{"formula": "Sr3AgGa2", "sg": "P4/mmm, no. 123", "xc": "ML-r²SCAN", "sunlight absorbed by an opaque piece [%]": 32}
{"formula": "Sn3As2Se6", "sg": "P-3", "xc": "ML-r2SCAN+rVV10", "sunlight absorbed by an opaque piece [%]": 58}